Task: estimate the ML-HSE result for the Ti3Hf2O10 (010) surface (Cmm2, orthorhombic) (from the bulk band edges).
Answer: ionization potential (IP) 8.3 eV

Q: What does ML-HSE give for the (001) surface of NaTcO(PO4) (C2/c) (from the bulk band edges)?
A: The ionization potential (IP) is 6.5 eV.

Q: What does ML-HSE give for the Li2TlPS4 (100) surface (I-42m, tetragonal) (from the bulk band edges)?
A: The ionization potential (IP) is 6.6 eV.

Q: What does ML-r²SCAN give for the Ba3SrRhO6 (11-20) surface (R-3c, rhombohedral) (from the bulk band edges)?
A: The ionization potential (IP) is 2.4 eV.

Q: What does ML-r²SCAN give for the LiTm2OsO6 (011) surface (P21/c, monoclinic) (from the bulk band edges) (remark: 4f levels left out)?
A: The ionization potential (IP) is 4.0 eV.

Task: estimate the ML-r²SCAN result for the In(SeO3)F (100) surface (P-1, triclinic) (from the bulk band edges).
Answer: ionization potential (IP) 8.0 eV

Q: What does ML-HSE give for the (100) surface of Mg2Ta6CdCl11 (P1) (from the bulk band edges)?
A: The ionization potential (IP) is 4.9 eV.

Task: estimate the ML-r²SCAN result for the (100) surface of Sr6Y2Ga4O15 (P2/c) (from the bulk band edges).
Answer: ionization potential (IP) 5.4 eV

Q: What does ML-r²SCAN give for the C8H6ClN3O (100) surface (P-1, triclinic) (from the bulk band edges)?
A: The ionization potential (IP) is 5.8 eV.

Q: What does ML-r²SCAN give for the (100) facet of BiVO4 (bismuth vanadate) (P21/m, monoclinic) (from the bulk band edges)?
A: The ionization potential (IP) is 6.6 eV.

Q: What does ML-HSE give for the C4H9NO2S (1-10) surface (P-1, triclinic) (from the bulk band edges)?
A: The ionization potential (IP) is 6.1 eV.

Q: What does ML-r²SCAN give for the SrZr2O5 (102) surface (Fddd, orthorhombic) (from the bulk band edges)?
A: The ionization potential (IP) is 6.1 eV.

Task: estimate the ML-r²SCAN result for the SbLuO3 (111) surface (C2/c, monoclinic) (from the bulk band edges).
Answer: ionization potential (IP) 5.6 eV

Q: What does ML-r²SCAN give for the (001) surface of MgSiO3 (C2/c) (from the bulk band edges)?
A: The ionization potential (IP) is 7.5 eV.

Task: estimate the ML-HSE result for the Cs3RbAu4 (110) surface (Im-3m, cubic) (from the bulk band edges).
Answer: ionization potential (IP) 3.2 eV

Q: What does ML-HSE give for the (20-1) facet of robinsonite (Pb4Sb6S13) (from the bulk band edges)?
A: The ionization potential (IP) is 5.5 eV.